Estimates, from a fitted model

Under ambient conditions, Ba₀.₇₅La₀.₂₅B₅.₈₆ has an ML-estimated modulus of rigidity of 134 GPa.

Recall that the ML-estimated band gap of Tb₃CdGaO₇ is 4.0 eV.